# A fitted model's guesses for known or invented materials (not calculations)

With ML-G0W0 with spin-orbit coupling, we obtain for orthorhombic K3Rb3Lu2RuO8 [Pmc2_1, #26] an estimated energy gap of 2.51 eV.